Within ML-HSE06 hybrid DFT, monoclinic NiGaTiTe<sub>3</sub> [#11] is found to have a predicted band gap E<sub>g</sub> of 0.00 eV.
Within ML-r2SCAN meta-GGA, orthorhombic Cs<sub>16</sub>NdSiPo<sub>2</sub>Au [#62] is found to have a bulk modulus B<sub>0</sub> of 8.0 GPa.
the orthorhombic LiSrP (001) surface [#62] (from the bulk band edges) was studied in ML-r2SCAN+rVV10, where its ionization potential equals 2.29 eV.
Within ML-r2SCAN meta-GGA, crystalline Ni3Ag on amorphous ZrO2 with 4.5 O/nm² between them (remark: a learned potential made the glass) is found to have a work per unit area to separate the interface without relaxation of 2.28 J m-2.
SmAsS [Pnma] was studied in ML-optB86b-vdW, where its enthalpy of formation equals -1.71 eV atom⁻¹.
Within ML-r2SCAN meta-GGA, SiO<sub>2</sub>/HfO<sub>2</sub> (amorphous, oxide dipole layer with Ti/Mg = 75/25) (remark: a learned potential made the glass; this method failed a lab check; the HfO2 is largely crystalline) is found to have a shift in threshold voltage of -0.132 V.
Within ML-r2SCAN+rVV10, amorphous Bi<sub>2</sub>O<sub>3</sub>-BaO (41.3 mol% BaO, balance Bi<sub>2</sub>O<sub>3</sub>) (remark: a learned potential made the glass) is found to have an energy of formation of -1.65 eV atom⁻¹.
Within ML-r2SCAN with hybrid band edges, amorphous Mg0.6Nb0.4O1.16N0.29 on 4H-SiC (remark: a learned potential made the glass; this method failed a lab check) is found to have a conduction band offset (barrier for electrons) of -0.45 eV.
Within ML-r2SCAN with HSE06 band edges, VIr on O-terminated diamond(001) (remark: this method failed a lab check) is found to have an electron Schottky barrier of 3.23 eV.
ThB2N [R-3m] was studied in ML-r2SCAN, quasi-harmonic to first order, where its r2SCAN-calculated average linear thermal expansivity at T = 300 K equals 6.3 10⁻⁶/K.
the interface between Ru(0001) and HfGeO<sub>4</sub>(001) (scheelite structure) was studied in ML-r2SCAN+rVV10 (remark: this method failed a lab check), where its work of separation equals 1.65 J m-2.
BL Cr<sub>3</sub>Te<sub>4</sub> was studied in ML-r2SCAN+rVV10 (remark: this method failed a lab check), where its work of separation equals 0.390 J m-2.